# ML estimates for known or invented materials (not calculations)

According to ML-r2SCAN, LiZn3 (Pnma) has an interband ε2 (2 eV) of 27.
According to ML-r2SCAN, Ba3Mn4Sn2Pt4Rh2 (Fddd, orthorhombic) has an interband ε2 (2 eV) of 16.